Approximate values from a learned model for real and hypothetical materials

## Sr2Ni3RhGa4 [P-4m2]
ML-DFT (r2SCAN) results
Drude plasma frequency: 4.1 eV

## LuPd₂Sn [Fm-3m]
ML-DFT (r2SCAN) results
Drude plasma frequency: 5.0 eV

## Pt₃Bi₂S₂ [C2/m]
ML-DFT (r2SCAN) results
Drude plasma frequency: 3.4 eV

## Y₃Al₂In₂FePt₄ [C2/m]
ML-DFT (r2SCAN) results
Drude plasma frequency: 2.6 eV

## KCu3O4 [Cmmm]
ML-DFT (r2SCAN) results
Drude plasma frequency: 1.9 eV

## Y₈CAs₃Te₃ [C222]
ML-DFT (r2SCAN) results
Drude plasma frequency: 2.4 eV

## Ta4FeCu [P4/mcc]
ML-DFT (r2SCAN) results
Drude plasma frequency: 2.6 eV

## Chevrel phase NaMo₆S₈
ML-DFT (r2SCAN) results
Drude plasma frequency: 1.5 eV

## Ba4Si10Sb10Pt3 [Pm-3n]
ML-DFT (r2SCAN) results
Drude plasma frequency: 2.0 eV

## Ti₇In₃ [C2/m]
ML-DFT (r2SCAN) results
Drude plasma frequency: 1.5 eV

## Ho₄In₁₀Ga₂₁ [C2/m]
ML-DFT (r2SCAN) results
Drude plasma frequency: 4.2 eV

## Sr3Mo2N6 [I4/mmm]
ML-DFT (r2SCAN) results
Drude plasma frequency: 2.1 eV